# Values estimated by a neural network (not calculations)

Q: What does ML-r2SCAN+rVV10 with HSE06 band edges give for I4/mmm CaO2(001) on R-3c AlF3(0001)?
A: The valence band offset of CaO$_{2}$ with respect to AlF$_{3}$ is 6.4 eV.

Task: estimate the ML-r2SCAN+rVV10 with HSE06 band edges result for ZnSnP$_{2}$(100) grown on GaP(100).
Answer: valence band offset of ZnSnP$_{2}$ with respect to GaP 0.2 eV

Q: What does ML-r2SCAN+rVV10 with HSE06 band edges give for rhombohedral MoS$_{2}$(0001) grown on AgCl(100)?
A: The valence band offset of MoS$_{2}$ with respect to AgCl is 0.1 eV.

Task: estimate the ML-r2SCAN+rVV10 with HSE06 band edges result for Fdd2 PdF4(100) on F-43m AlP(110).
Answer: valence band offset of PdF$_{4}$ with respect to AlP -1.2 eV